Properties predicted by machine learning for known or invented materials (not first-principles results).

Crystal	Symmetry	Case	Theory	Remark	Result
Ag2B2SeS3	C2	-	ML-r²SCAN+rVV10, averaged at 300 K	-	average effective mass of holes 0.95 m_0
MgMoO3	Pnma	Mg migration by the vacancy mechanism, charge: 2, path: the easiest	ML-HSE06 on a learned potential's paths	-	Em 1.71 eV
MgCd4Te5	P3m1	-	ML-r²SCAN+rVV10	-	Tr(κL)/3 of the isotopically pure material at 300 K (BTE, r2SCAN functional) 3.6 W/mK
Ta2TcOs	Fm-3m	(311) surface plane	ML-DFT-r2SCAN	-	γ_surf 3.08 J/m^2
amorphous Ge8As26Te48Se18	-	-	ML-DFT-r2SCAN	a learned potential made the glass	dielectric constant κ (static) 20.0
NaAlF4	Cmmm	-	ML-DFT-r2SCAN	-	electron effective mass m* 0.59 m_0
Cu3Au(111) on top of LaAlO3(11−20)	-	-	ML-r²SCAN+rVV10	this method failed a lab check	ideal work of separation (W_sep) 1.04 J/m^2
V2MnPd9	P4/mmm	-	ML-DFT-r2SCAN	-	orientation-averaged linear expansion coefficient α(300 K) 12.1 ppm/K
amorphous 48.1Al2O3·35.6GeO2·16.3TiO2	-	-	ML-r²SCAN with HSE06's shift	a learned potential made the glass; this method failed a lab check	estimated E_Tauc 4.50 eV
Ca3GdScSi2O8	Pnma	-	ML-r²SCAN, quasi-harmonic to first order	-	mean linear thermal expansion coefficient at 300 K from r2SCAN 9.3 ppm/K
CaGaTlS4	P4/nbm	-	ML-DFT-r2SCAN	-	electron effective mass m* 0.34 m_0
La8BaAu6	R-3	(12-32) surface plane	ML-DFT-PBEsol	-	γ_surf 0.79 J/m^2